{"compound": "CdZnSnGeN4", "space_group": "Pc", "system": "antisite Sn on the N sublattice, in the growth that favours it most", "method": "ML-r2SCAN with HSE06 band edges", "remark": "further charges may be stable", "defect formation enthalpy with the Fermi energy at midgap [eV]": 4.40}
{"compound": "CaGeO3", "space_group": "P-1", "system": "O vacancy, in the growth that favours it most", "method": "ML-r2SCAN with HSE06 band edges", "remark": "further charges may be stable", "defect formation enthalpy with the Fermi energy at midgap [eV]": 0.60}
{"compound": "PSb3S6", "space_group": "Cm", "system": "native S interstitial, in the growth that favours it most", "method": "ML-r2SCAN+rVV10 with HSE06 band edges", "remark": "further charges may be stable", "defect formation enthalpy with the Fermi energy at midgap [eV]": 0.77}
{"compound": "chalcopyrite-ordered GaSb0.5As0.5", "system": "As-site C, in the growth that favours it most", "method": "ML-r2SCAN+rVV10 with HSE06 band edges", "remark": "further charges may be stable", "defect formation enthalpy with the Fermi energy at midgap [eV]": 1.46}
{"compound": "SrGaAlS4", "space_group": "P4/nbm", "system": "S-site Cl, in the growth that favours it most", "method": "ML-r2SCAN with HSE06 band edges", "remark": "further charges may be stable", "defect formation enthalpy with the Fermi energy at midgap [eV]": 0.55}
{"compound": "ordered Ga0.875Al0.125Sb", "space_group": "F-43m", "system": "interstitial Cl", "method": "an ML model of the study of a defect (r2SCAN+rVV10, against HSE06's band edges)", "remark": "further charges may be stable", "defect formation energy at mid-gap under the most favorable growth conditions [eV]": 2.70}
{"compound": "PbSnTe2", "space_group": "R3m", "system": "Mn on Sn's site, in the growth that favours it most", "method": "ML-r2SCAN+rVV10 with HSE06 band edges", "remark": "further charges may be stable", "defect formation enthalpy with the Fermi energy at midgap [eV]": 0.14}
{"compound": "BaLaAuOSe2", "space_group": "Cmcm", "system": "antisite Se on the O sublattice, in the growth that favours it most", "method": "ML-r2SCAN+rVV10 with HSE06 band edges", "remark": "further charges may be stable", "defect formation enthalpy with the Fermi energy at midgap [eV]": 2.26}